Nd2Y3Er3Tm2Pd10 in P1 / ML-DFT-r2SCAN / formation energy -0.9 eV per atom